Estimates for ideal, clean interfaces

Q: What does ML-r²SCAN+rVV10 give for Os(0001) bonded to Ti-terminated 312 MAX-structured Ti3AlC2(0001) (remark: this method has passed no lab check, and failed one on pairs that react)?
A: The work of separation (WoS) is 5.66 J/m^2.

Q: What does ML-r²SCAN+rVV10 give for the tetragonal MnAl(001)/B2 TiTc(100) interface?
A: The work of interfacial separation is 5.02 J/m^2.

Task: estimate the ML-r²SCAN+rVV10 result for the zinc-blende AlSb(110)/cuprite Cu2O(110) interface.
Answer: work of interfacial separation 1.77 J/m^2

Q: What does ML-r²SCAN+rVV10 give for the tetragonal SrNb4O6(001)/AuCu3-type TmIn3(100) interface?
A: The work of interfacial separation is 1.3 J/m^2.

Q: What does ML-r²SCAN+rVV10 give for Cmc21 Si2N2O(110) on Fm-3m ZrO2(110)?
A: The work of interfacial separation is 2.33 J/m^2.

Task: estimate the ML-r²SCAN+rVV10 result for the bcc Mo(110)/orthorhombic CaTiO3(100) interface (remark: this method failed a lab check: work of separation).
Answer: work of interfacial separation 2.23 J/m^2

Task: estimate the ML-r²SCAN+rVV10 result for the cubic LaZn(100)/orthorhombic ZnGeN2(010) interface (remark: this method failed a lab check: work of separation).
Answer: work of interfacial separation 3.11 J/m^2

Q: What does ML-r²SCAN+rVV10 give for the orthorhombic K2PtS2(011)/tetragonal BaTiO3(100) interface?
A: The work of interfacial separation is 0.61 J/m^2.